{"formula": "CdGa₂O₄", "sg": "R3̄, #148", "case": "temperature: 300", "xc": "ML-r²SCAN", "mean lattice thermal conductivity with one isotope of each element at 300 K by the Boltzmann equation in r2SCAN [W/(m K)]": 4}
{"formula": "α-Ga₂O₃ (0001) covered by HfB₂", "xc": "ML-r²SCAN", "interface energy [J/m²]": -2.1}
{"formula": "Ag2AlBS4", "sg": "I-4", "xc": "ML-r2SCAN+rVV10", "mean lattice thermal conductivity with one isotope of each element at 300 K by the Boltzmann equation in r2SCAN [W/(m K)]": 1.1}
{"formula": "Ca₄SnTe₅ (102) surface", "sg": "P4/nmm, #129", "xc": "ML-r2SCAN+rVV10", "ionization energy [eV]": 4.2}
{"formula": "LaMg₂Y₂", "sg": "Cmcm, #63", "xc": "ML-r²SCAN", "plasma frequency [eV]": 2.4}
{"formula": "amorphous As71Al29 oxide", "xc": "an ML model of a learned potential", "density [g/cm³]": 3.3}
{"formula": "NaLiReF6", "sg": "P-31c", "xc": "ML-r²SCAN", "energy of formation [eV/atom]": -2.7}
{"formula": "Ag (111) on a CaMoO₄ (112) substrate", "xc": "ML-r2SCAN+rVV10 with HSE06 band edges", "electron barrier [eV]": 0.7}
{"formula": "Br₃RbZn", "sg": "Cmc2₁, #36", "xc": "ML-r2SCAN+rVV10", "energy of formation [eV/atom]": -1.4}
{"formula": "BiCdRb", "sg": "I4/mmm, #139", "xc": "ML-r2SCAN+rVV10", "shear modulus [GPa]": 10}
{"formula": "Ge₂MgMnPt", "sg": "R3̄m, #166", "xc": "ML-r²SCAN", "estimated band gap [eV]": 0.0}
{"formula": "Fe (110) on a Ta-terminated Ta₂N (0001) substrate", "xc": "ML-r2SCAN+rVV10", "remark": "this method failed a lab check", "work of separation [J/m²]": 5.5}
{"formula": "amorphous niobium-silicon-carbon-hydrogen (25 at.% Nb, 53 at.% Si, 12 at.% C and 10 at.% H, ρ = 2.319 g/cm³)", "xc": "ML-r²SCAN", "remark": "a learned potential made the glass", "static dielectric constant": 18}
{"formula": "Ga₄MgSc₂Y", "sg": "R3̄m, #166", "xc": "ML-r²SCAN", "plasma frequency [eV]": 4.3}
{"formula": "amorphous Sn69Mg19Ge12 oxide", "xc": "ML-r2SCAN+rVV10", "remark": "a learned potential made the glass", "density [g/cm³]": 5.9}
{"formula": "GeO₁₀V₆Y", "sg": "R3̄, #148", "case": "temperature: 300 K", "xc": "ML-r²SCAN", "isotopically pure lattice thermal conductivity [W/(m K)]": 5}